Estimates, from a fitted model

Columns: ML-estimated band gap [eV]; ML-estimated formation enthalpy per atom [eV per atom]; ML-estimated coefficient of linear thermal expansion [10⁻⁶/K]; ML-estimated volume modulus [gigapascals]; ML-estimated average volume per atom [Å³]
Ba1.9Pb0.1MnAg1.86Se2O2 | 1.20 -1.67 15.9 60 20
BeSiAs2 | 1.70 -0.29 5.3 87 18.7
Cmcm KHo2Ag3Te5 | 1.27 -0.96 17.3 37.4 30
LiBi0.9Sc0.1Te2 | 0.19 -0.61 22.5 29.8 29
Bi1.91Cu0.09O3 | 2.44 -1.22 12.9 57 16.4
Cu1.8Ni0.2O | 2.41 -0.65 2.0 119 12.5
CrGeSbO6 | 2.96 -1.95 5.6 199 10.3
SiAg8Se6 | 1.09 -0.23 18.0 48.0 22
CsSn0.13Ge0.87Br3 | 2.36 -1.29 29.7 14.1 36
CsSnPdSe3 | 1.37 -0.72 25.2 17.0 31
BaB2(P2O7)2 | 7.76 -2.72 14.4 52 12.7
CsSn0.1Ge0.9Br3 | 2.36 -1.29 29.7 14.1 36
NbFeAs0.9Te0.1 | 0.43 -0.49 9.6 175 15.0
MnGe(BO3)2 | 4.58 -2.37 7.1 168 9.3
K0.2Cs0.8Cl | 7.92 -2.29 45.1 17.8 36
Cs2Ce0.58Sb0.42AgBr6 | 2.25 -1.58 26.7 19.8 36
Sr3Nd2(PS4)4 | 3.18 -1.36 13.9 38.2 24
Dy2Be2SiO7 | 6.86 -3.52 6.9 178 10.6
Cs0.9Rb0.1PbI3 | 1.85 -1.07 33.6 11.9 46
CrAsS3 | 1.12 -0.54 13.0 35.1 19.3
NiSi2(PO5)2 | 5.24 -2.58 8.7 80 11.7
Gd3Fe3Ga2O12 | 2.34 -2.66 8.2 170 11.9
(NH4)2PbCl6 | 3.85 -0.71 29.2 16.4 15.4
AgGa3P2S2 | 2.04 -0.58 6.9 73 21
Sm2Zr2P2C3N12 | 3.28 -0.99 8.0 105 13.6
In2S5 | 2.18 -0.51 13.3 27.4 23
Ce(InSe2)3 | 1.06 -1.03 13.4 46.1 27
RbTaB2O6 | 4.49 -2.79 11.7 56 13.6
Ba3Zr2MoS9 | 1.03 -1.90 13.6 67 24
Y3.99Yb0.01GaSbS9 | 2.12 -1.76 11.8 66 22
Ca3P3N7 | 4.46 -1.18 6.8 129 12.1
Ge0.3Si0.7O2 | 7.32 -2.80 10.4 42.9 12.8